{"formula": "Al6 Ca1 Ru6", "sg": "Immm", "xc": "ML-DFT (r2SCAN)", "energy of the lowest non-ferromagnetic order relative to the ferromagnetic state [meV per magnetic atom]": 3}
{"formula": "Ag1 Pt3 Si4 Y2", "sg": "P-4m2", "xc": "ML-DFT (r2SCAN)", "volume-normalised absorption cross-section of a small spherical particle in water over 700–1350 nm [μm²/μm³]": 7.47}
{"formula": "Ba1 F10 Pb4", "sg": "R-3m", "xc": "ML-r2SCAN shifted to the HSE06 gap", "long-wavelength limit of the optical refractive index n∞": 1.74}
{"formula": "As2 Ni2 Sr1 Zr1", "sg": "P31m", "xc": "ML-r2SCAN+rVV10", "fraction of daylight transmitted by a 10-nm-thick film [%]": 33.8}
{"formula": "F2 H10 N4 Rh2 S26", "sg": "P-1", "xc": "ML-r2SCAN+rVV10 shifted to the HSE06 gap", "ideal solar cell efficiency for a 0.5 μm thick absorber with direct absorption only [%]": 20.7}
{"formula": "ordered Rb1.5Li1.5As", "sg": "R-3m", "xc": "ML-r2SCAN+rVV10 shifted to the HSE06 gap", "optical anisotropy Δn (589 nm)": 0.191}
{"formula": "In4Bi3P", "sg": "P1", "xc": "ML-r2SCAN+rVV10", "magnetic moment [μ_B/atom]": 0.000}
{"formula": "Ga3 Ir2 Pt1", "sg": "P4/mmm", "xc": "ML-DFT (r2SCAN)", "predicted fundamental gap including spin–orbit effects [eV]": 0.00}